Predictions of a model fitted to DFT for possibly hypothetical materials.

We ran ML-r2SCAN on Ni6Ga3GeAs2 in Pmn21 and found that its bulk modulus B is 147 GPa.
We ran an ML model of a dielectric-dependent hybrid+SOC on the LaInO3–Sr0.5Pb0.5HfO3 heterointerface on AgNbO3(001) (remark: this method failed a lab check) and found that its electron barrier from LaInO3 into Sr0.5Pb0.5HfO3 is -0.46 eV.
We ran ML-r2SCAN+rVV10 on monolayer SnSe on 1T-TaSe2 and found that its work per unit area to rigidly separate the interface is 0.39 J m-2.
When the beta-Mg2Si(331) surface (from the bulk band edges) is calculated with ML-r2SCAN, the ionization energy is 3.79 eV.